(010)-oriented K<sub>2</sub>NaAlAs<sub>2</sub> surface [No. 72] by ML-r2SCAN meta-GGA => surface energy per unit area 0.19 J m⁻²
(0001)-oriented Y<sub>3</sub>Hg<sub>4</sub>O<sub>2</sub> surface [No. 164] by ML-r²SCAN+rVV10 => surface energy per unit area 0.75 J m⁻²
(114)-oriented Li<sub>2</sub>Be<sub>3</sub>Te<sub>4</sub> surface [No. 115] by ML-r²SCAN+rVV10 => surface energy per unit area 0.48 J m⁻²
(012)-oriented Rb<sub>7</sub>Mo<sub>3</sub>O<sub>13</sub> surface [No. 2] by ML-r²SCAN+U+rVV10 => surface energy per unit area 0.37 J m⁻²
(001)-oriented ScTiGe surface [No. 139] by ML-r2SCAN meta-GGA => surface energy per unit area 0.97 J m⁻²
(110)-oriented SrLa<sub>2</sub>S<sub>2</sub>F<sub>4</sub> surface [No. 107] by ML-r2SCAN meta-GGA => surface energy per unit area 0.73 J m⁻²
(210)-oriented Ag<sub>2</sub>AlBS<sub>4</sub> surface [No. 82] by ML-r2SCAN meta-GGA => surface energy per unit area 0.49 J m⁻²
(100)-oriented NaIn<sub>2</sub>AsSe<sub>2</sub> surface [No. 119] by ML-r²SCAN+rVV10 => surface energy per unit area 0.53 J m⁻²